Rough figures, taken from calculations and perturbed at random

compound  space group  system  functional  remark  result
quartz (SiO2)  P3_221  As-C pair (As_Si–C_O)  approximate hybrid DFT (HSE06)  As_Si–C_O can rearrange into a lower defect  pairing energy for neutral defects (positive = bound) 3.01 eV
alpha-Al2O3  R-3c  Ca on Al's site next to Zr on Al's site  approximate hybrid DFT (HSE06)  -  pairing energy for E_F at midgap (positive = bound) 0.68 eV